amorphous 37.9B2O3-37.2SnO2-24.8SiO2 (mol%) by ML-r2SCAN (remark: a learned potential made the glass) -> static dielectric constant 6.10
amorphous 96SiO2-4TiO2 (mol%) by ML-r2SCAN (remark: a learned potential made the glass) -> static dielectric constant 3.88
amorphous Ta55S21Se24 by ML-r2SCAN (remark: a learned potential made the glass) -> static dielectric constant 18.1
amorphous Hf0.78Ba0.22O1.575N0.137 by ML-r2SCAN (remark: a learned potential made the glass) -> static dielectric constant 17.5
amorphous Y0.57Sc0.27Zr0.16O1.398N0.122 by ML-r2SCAN (remark: a learned potential made the glass) -> static dielectric constant 20.6
amorphous Sn53Ni38H9 (density 2.383 g/cm³) by ML-r2SCAN (remark: a learned potential made the glass) -> static dielectric constant 19.9
amorphous 66.7K2O-16.7GeO2-16.7WO3 (mol%) by ML-r2SCAN (remark: a learned potential made the glass) -> static dielectric constant 9.4
amorphous Si0.95Mg0.05O1.347N0.402 by ML-r2SCAN (remark: a learned potential made the glass) -> static dielectric constant 5.07